Estimates, from a fitted model

Columns: ML-estimated tensile modulus [GPa]; ML-estimated mean atomic volume [Å³ per atom]; ML-estimated Debye temperature [kelvin]; ML-estimated linear thermal expansion coefficient [10⁻⁶/K]; ML-estimated formation enthalpy [eV atom⁻¹]
Zn4.8Ir1.2: 145, 14.77, 300, 15.1, -0.25
Ti0.6In0.4: 121, 19.09, 292, 12.2, -0.25
SnPdSeO$_5$: 67, 14.25, 288, 13.1, -1.2
Sc$_{0.76}$Tm$_{1.24}$Si$_2$O$_7$: 195, 12.14, 561, 3.3, -3.6
Nb0.108Ta0.432Fe0.37Al0.09: 253, 15.02, 348, 7.8, -0.19
AlBSc: 219, 14.03, 663, 9.8, -0.70
H4LiY: 104, 9.44, 583, 18.8, -0.58
La$_2$Bi (I4/mmm, No. 139): 69, 33.6, 182, 13.1, -0.9
Mo$_4$ZrC$_4$N: 429, 10.90, 652, 6.9, -0.40
Tm$_2$Ni$_2$O$_5$: 197, 11.17, 415, 11.1, -2.7
ScTaO$_4$: 228, 11.54, 510, 4.8, -3.5
Y$_5$SiGe$_2$: 130, 24.6, 329, 11.5, -0.9
Ge0.7Ti0.3: 211, 16.01, 456, 13.9, -0.45
CdTiNi2Sb2: 121, 18.49, 299, 12.1, -0.46
CsZn9Co2Bi6P2: 61, 23.5, 190, 16.2, -0.18
Sr$_7$Ge$_6$: 68, 29.5, 256, 16.9, -0.64